compound; space group; case; functional; remark; result
tetragonal La2CuO4; I4/mmm; -; ML-r2SCAN and HSE06; -; ε(0) 21.1
(13-41)-oriented rhombohedral Y3PdAu surface; R3; -; ML-r2SCAN meta-GGA; -; surface energy per unit area 1.11 J/m²
tetragonal ordered CdTe0.5S0.5; P-4m2; carriers: both; ML-HSE06 with spin-orbit coupling where it matters, over all directions; -; average electron effective mass 0.135 m₀
(111)-oriented cubic TlPr3O6 surface; Ia-3; -; ML-r2SCAN meta-GGA; 4f levels left out; ionisation energy 5.42 eV
hexagonal AgPt3; P-6m2; -; ML-r2SCAN, from the Fermi surface; -; directionally averaged Drude plasma energy 6.80 eV
Ga3Cu6Pt2Au; Pc; -; ML-r2SCAN meta-GGA; -; plasma energy 5.54 eV
HfNb(PO4)3; R3c; -; ML-r2SCAN meta-GGA; -; effective mass of holes 5.7 m₀
(100)-oriented orthorhombic BiAlSe3 surface; Ama2; from the bulk band edges; ML-r2SCAN meta-GGA; -; ionisation energy 5.94 eV
monoclinic AgZnInSe3; Cm; N-on-Se substitution, at the allowed chemical potentials that minimize its formation energy; ML-r2SCAN+rVV10 with HSE06 band edges; further charges may be stable; formation energy for E_F in the middle of the band gap 2.87 eV
Li2MgHfO4; Pmmn; -; ML-GW (G0W0@r2SCAN); -; predicted band-gap energy 7.09 eV
La2SiGePt2; P4/m; -; ML-r2SCAN meta-GGA; -; predicted band-gap energy 0.00 eV
orthorhombic Ba5Cu3Ag2Se5F5; P21212; -; ML-r2SCAN meta-GGA; -; incompressibility 54 GPa
triclinic Sr4TeO5; P-1; -; ML-r2SCAN meta-GGA; -; ΔE_f -2.51 eV atom⁻¹
amorphous Te69Nb31 oxide; -; -; ML-r2SCAN meta-GGA; a learned potential made the glass; ε_s 26.2
Nb(110)/Ga2O3(100) (β-gallia structure) interface; -; -; ML-r2SCAN+rVV10 with HSE06 band edges; -; n-type barrier height 0.16 eV
silicon magnesium boron oxynitride glass (Si0.58Mg0.36B0.06O1.036N0.383); -; -; ML-r2SCAN+rVV10; a learned potential made the glass; volumetric mass density 2.75 g/cm^3